Predictions of a model fitted to DFT for real and hypothetical materials (not first-principles results).

C8H24Cu5N34 (P-1) | ML-r²SCAN | clamped-ion permittivity ε∞ computed with the r2SCAN functional 3.55
monoclinic BeTiSi2O7 (#5) | ML-HSE | ε∞ 3.38
monoclinic LuCu3O6 (#12) | ML-r²SCAN | ε∞ 10.3
orthorhombic CaSn2O5 (#63) | ML-HSE | ε∞ 3.37